Values estimated by a neural network for known or invented materials (not calculations):

[an ML model of a dielectric-dependent hybrid + spin-orbit coupling] interface of barium stannate with strontium hafnate (substrate: PbZr0.5Hf0.5O3(001)) (remark: this method failed a lab check): hole barrier from the first layer into the second = -0.04 eV
[an ML model of a dielectric-dependent hybrid + spin-orbit coupling] interface of β-AlGaO3 with β-Al0.75In0.5Ga0.75O3 (substrate: β-Al1.25Ga0.75O3(−201)) (remark: this method failed a lab check): hole barrier from the first layer into the second = -0.58 eV
[an ML model of a dielectric-dependent hybrid + spin-orbit coupling] interface of lanthanum aluminate with lead hafnate (substrate: CaZr0.75Ti0.25O3(001)) (remark: this method failed a lab check): hole barrier from the first layer into the second = -0.80 eV
[an ML model of a dielectric-dependent hybrid + spin-orbit coupling] interface of potassium metaantimonate with Sr0.5Pb0.5TiO3 (substrate: K0.5Ag0.5NbO3(001)) (remark: this method failed a lab check): hole barrier from the first layer into the second = -1.41 eV
[an ML model of a dielectric-dependent hybrid + spin-orbit coupling] interface of β-In0.25Ga1.75O3 with β-Al1.25In0.25Ga0.5O3 (substrate: β-Al0.25Ga1.75O3(−201)) (remark: this method failed a lab check): hole barrier from the first layer into the second = 0.28 eV
[an ML model of a dielectric-dependent hybrid + spin-orbit coupling] interface of lead metastannate with potassium niobate (substrate: LaScO3(001)) (remark: this method failed a lab check): hole barrier from the first layer into the second = 0.29 eV
[an ML model of a dielectric-dependent hybrid + spin-orbit coupling] KTa0.5Nb0.5O3/K0.5Ag0.5NbO3 on K0.5Ag0.5NbO3(001) (remark: this method failed a lab check): hole barrier from the first layer into the second = -0.40 eV
[an ML model of a dielectric-dependent hybrid + spin-orbit coupling] β-In0.5Ga1.5O3/β-Al1.5Ga0.5O3 on β-Ga2O3(−201) (remark: this method failed a lab check): hole barrier from the first layer into the second = 0.68 eV
[an ML model of a dielectric-dependent hybrid + spin-orbit coupling] interface of La0.5Y0.5ScO3 with K0.5Ag0.5Ta0.5Nb0.5O3 (substrate: BiAl0.75Sc0.25O3(001)) (remark: this method failed a lab check): hole barrier from the first layer into the second = -0.41 eV
[an ML model of a dielectric-dependent hybrid + spin-orbit coupling] interface of barium titanate with KTa0.5Nb0.5O3 (substrate: KTaO3(001)) (remark: this method failed a lab check): hole barrier from the first layer into the second = 0.28 eV
[an ML model of a dielectric-dependent hybrid + spin-orbit coupling] interface of strontium stannate with Ba0.5Ca0.5TiO3 (substrate: K0.5Ag0.5Ta0.75Sb0.25O3(001)) (remark: this method failed a lab check): hole barrier from the first layer into the second = -0.96 eV
[an ML model of a dielectric-dependent hybrid + spin-orbit coupling] interface of SrHf0.75Ti0.25O3 with YLuO3 (substrate: BaSnO3(001)) (remark: this method failed a lab check): hole barrier from the first layer into the second = -0.58 eV